These notes report only estimates from a machine-learned model of what the named methods would give, not calculations or measurements. Some random noise has been added.

ML-HSE06 | the nearest-neighbour pair of Na substituting for Sn and Te occupying one O site in rutile SnO2 | defect binding energy (pair and separate parts all uncharged, positive means bound) | 6.52 eV
Next is Cu(111) in contact with NiGe(111) (MnP structure) across an interface containing a sheet density of 1.1e15 Si atoms per cm² (remark: this method has passed no lab check, and failed one on pairs that react), where ML-r2SCAN+rVV10 puts the relaxed work of separation at about 2.1 J/m2.
If ML-HSE06 is used for quartz-type GeO2 with Mo at an interstitial site sitting right next to interstitial W, the resulting neutral-state binding energy is 1.4 eV.
For reference, the ML-HSE06 defect binding energy (pair and separate parts all uncharged, positive means bound) for substitutional La on the Zn site directly beside substitutional Zr on the Zn site in zinc-blende ZnS is -0.2 eV.
Result for the nearest-neighbour configuration of Ag on the Ca sublattice and a single Re atom replacing Ca in CaF2, ML-HSE06 level, pair binding strength (energy by which the neutral pair lies below its separate neutral constituents): 6.3 eV.
The ML-HSE06 number for the binding energy of a single Hf atom replacing Zn and one F atom in an interstitial position side by side in zinc-blende ZnSe (remark: all defects neutral) is 3.9 eV.
ML-r2SCAN predicts the best-site segregation energy (interface minus semiconductor interior) for one Au atom in an interstitial position at the interface of Si(001) with an overlayer of Pd2B (relaxed from COD 1511294) (remark: an idealized interface) to be -2.3 eV.
The table lists the ML-r2SCAN best-site segregation energy for the Zn interstitial located at the Ge(001)/Pt3Sn (relaxed from COD 1523555) boundary (remark: an idealized interface) as about -3.2 eV.
The predicted dopant segregation energy (best interface site relative to the semiconductor interior, negative if the interface is preferred) for Hf at an interstitial site at the interface of Ga on Si(110) (remark: an idealized interface), using ML-r2SCAN, is about -3.35 eV.
We consider In(101) on NaF(001) (rock salt structure) with F at 2/3 monolayer coverage where the two meet (remark: this method failed a lab check: a work of adhesion's change between two substrates), for which the ML-r2SCAN+rVV10 work of separation is 0.27 J/m2.
Our ML-HSE06 estimate of the binding energy (cost of moving the two defects far apart, all species neutral) for a single Mn atom replacing Si directly beside F at an interstitial site in SiGe is about 1.29 eV.
If you need the binding energy for the first-neighbour pair formed by Pd substituting for Ge and one As atom in place of a host Si atom in SiGe (F-43m) (remark: all defects neutral), ML-HSE06 gives 1.9 eV.
In the case of a substitutional Ga atom at the interface between ScAl3 and SiGe(001) (remark: an idealized interface), the interfacial segregation energy (energy at the preferred interface site, taking the semiconductor interior as zero) from ML-r2SCAN is -0.3 eV.
For an overlayer of Mo(110) on CaO(110) (rock salt structure) with a sheet density of 6.2e14 H atoms per cm² at the buried interface (remark: not checked against measurements), the ML-r2SCAN relaxed work of separation is 1.2 J/m².
The defect-pair binding energy (all species neutral, positive for attraction) for a single Pt atom replacing Zn in the first coordination shell of an extra Cl atom between lattice sites in ZnTe (F-43m), according to ML-HSE06, is 2.7 eV.
Our ML-HSE06 estimate of the pair dissociation energy (energy needed to split the neutral pair into isolated neutral defects) for one Cr atom in an interstitial position as a nearest neighbour of the Te_Ge substitutional defect in Ge (Fd-3m) is 0.70 eV.
In the ML-HSE06 description of substitutional S on the O site immediately neighbouring a single Pt interstitial in tetragonal SrTiO3, the binding energy (energy released when two neutral defects form a neutral pair) is 0.8 eV.
ML-r2SCAN predicts the work of separation (relaxed separated slabs minus the joined interface, per unit area, with the impurity on its preferred side) for Pt(001) deposited over F at 0.62 monolayer coverage on monoclinic tungsten trioxide-type WO3(010) (remark: not checked against measurements) to be about 0.7 J/m2.
